Estimated by a model fitted to DFT

Pt2Ge3(001) (Pnma)/Cu2HgSiSe4(010) (Pmn21) by surrogate r²SCAN+rVV10 (remark: this method failed a lab check: work of separation) -> work of separation per unit area 0.8 J m⁻²
dirhodium phosphide (110) (Fm-3m)/niobium monoxide (100) (Pm-3m) by surrogate r²SCAN+rVV10 -> work of separation per unit area 3.6 J m⁻²
Pd2Ge(10-10) (P-62m)/trimolybdenum silicide (100) (Pm-3n) by surrogate r²SCAN+rVV10 -> work of separation per unit area 4.1 J m⁻²
MgAg(111) (Pm-3m)/indium(I) iodide (111) (Cmcm) by surrogate r²SCAN+rVV10 (remark: this method failed a lab check: work of separation) -> work of separation per unit area 0.8 J m⁻²
C2 Ni5Ge3(110) on Im-3m Fe(110) by surrogate r²SCAN+rVV10 -> work of separation per unit area 3.5 J m⁻²
PtCoO2(0001) (R-3m)/cuprous oxide (110) (Pn-3m) by surrogate r²SCAN+rVV10 (remark: this method failed a lab check: work of separation) -> work of separation per unit area 3.3 J m⁻²
tungsten diselenide (0001) (P63/mmc)/lanthanum rhodate (001) (Pnma) by surrogate r²SCAN+rVV10 -> work of separation per unit area 0.4 J m⁻²
P63/mmc La(0001) on P6/mmm YCo5(0001) by surrogate r²SCAN+rVV10 -> work of separation per unit area 3.6 J m⁻²
Cmcm Pd3Te2(110) on Fm-3m Al(100) by surrogate r²SCAN+rVV10 -> work of separation per unit area 2.7 J m⁻²
barium titanate (110) (P4mm)/copper zinc germanium selenide (001) (I-42m) by surrogate r²SCAN+rVV10 -> work of separation per unit area 0.7 J m⁻²
Pt3Ge2(001) (Pnma)/Bi4Se3(0001) (R-3m) by surrogate r²SCAN+rVV10 -> work of separation per unit area 0.8 J m⁻²
P21/m HfTe3(001) on Cmce BaB2Se6(001) by surrogate r²SCAN+rVV10 (remark: this method failed a lab check: work of separation) -> work of separation per unit area 0.3 J m⁻²
magnesium diboride (10-11) (P6/mmm)/TaRu(101) (P4/mmm) by surrogate r²SCAN+rVV10 -> work of separation per unit area 4.6 J m⁻²
Co2FeAl(111) (Fm-3m)/indium monoselenide (0001) (P63/mmc) by surrogate r²SCAN+rVV10 (remark: this method failed a lab check: work of separation) -> work of separation per unit area 1.5 J m⁻²
PtSn(10-10) (P63/mmc)/platinum silicide (101) (Pnma) by surrogate r²SCAN+rVV10 -> work of separation per unit area 1.8 J m⁻²
lead(111) on rock salt-type calcium oxide (110) by surrogate r²SCAN+rVV10 (remark: this method failed a lab check: a work of adhesion's change between two substrates) -> interface separation energy 0.9 J m⁻²
silver(111) on rutile-type magnesium fluoride (101) by surrogate r²SCAN+rVV10 (remark: this method failed a lab check: a work of adhesion's change between two substrates) -> interface separation energy 0.4 J m⁻²
iridium oxide (101) (P42/mnm)/yttrium monoselenide (100) (Fm-3m) by surrogate r²SCAN+rVV10 -> work of separation per unit area 3.3 J m⁻²
lanthanum(111) on B-ended aluminium diboride-type scandium diboride (11−21) by surrogate r²SCAN+rVV10 (remark: this method has passed no lab check, and failed one on pairs that react) -> interface separation energy 3.6 J m⁻²
tantalum(110) on rock salt-type potassium chloride (001) by surrogate r²SCAN+rVV10 (remark: this method failed a lab check: a work of adhesion's change between two substrates) -> interface separation energy 0.4 J m⁻²
Y2BiO2(101) (I4/mmm)/thallium indium disulfide (0001) (P63/mmc) by surrogate r²SCAN+rVV10 (remark: this method failed a lab check: work of separation) -> work of separation per unit area 1 J m⁻²
Ti2AlN(0001) (P63/mmc)/TmIn3(110) (Pm-3m) by surrogate r²SCAN+rVV10 -> work of separation per unit area 3.1 J m⁻²
copper zinc germanium selenide (001) (I-42m)/sodium lutetium sulfide (10-14) (R-3m) by surrogate r²SCAN+rVV10 -> work of separation per unit area 0.8 J m⁻²
copper germanium telluride (010) (Imm2)/Ag2BaGeS4(110) (I-42m) by surrogate r²SCAN+rVV10 (remark: this method failed a lab check: work of separation) -> work of separation per unit area 0.6 J m⁻²
Ti5Te4(100) (I4/m)/pentaniobium trisilicide (101) (I4/mcm) by surrogate r²SCAN+rVV10 -> work of separation per unit area 1.8 J m⁻²
dicobalt silicide (001) (Pnma)/tungsten ditelluride (001) (Pmn21) by surrogate r²SCAN+rVV10 -> work of separation per unit area 1 J m⁻²
lanthanum antimonide (100) (Fm-3m)/scandium antimonide (100) (Fm-3m) by surrogate r²SCAN+rVV10 -> work of separation per unit area 0.7 J m⁻²
titanium ditelluride (0001) (P-3m1)/Ti2Se(110) (Pnnm) by surrogate r²SCAN+rVV10 -> work of separation per unit area 1.8 J m⁻²
SrNbO3(101) (Pnma)/neodymium metaborate (10-1) (C2/c) by surrogate r²SCAN+rVV10 (remark: this method failed a lab check: work of separation) -> work of separation per unit area 1.5 J m⁻²
tantalum ditelluride (20-1) (C2/m)/boron phosphide (111)A (F-43m) by surrogate r²SCAN+rVV10 (remark: this method failed a lab check: work of separation) -> work of separation per unit area 0.6 J m⁻²
osmium(0001) on Al-ended 211 MAX-type vanadium aluminum carbide (0001) by surrogate r²SCAN+rVV10 (remark: this method has passed no lab check, and failed one on pairs that react) -> interface separation energy 4.6 J m⁻²
nickel antimonide (10-10) (P63/mmc)/titanium monosilicide (210) (Pnma) by surrogate r²SCAN+rVV10 -> work of separation per unit area 1.6 J m⁻²